Estimates for ideal, clean interfaces

Formula, Theory, Remark, Result
Sr(111) on MoO3(100) (molybdite structure), estimated r2SCAN+rVV10, this method failed a lab check: a work of adhesion's change between two substrates, work of interfacial separation per unit area 4.33 J m-2
TiB2 (10-12)/Pt2Ge (10-10), estimated r2SCAN+rVV10, -, interface separation energy 4.13 J m-2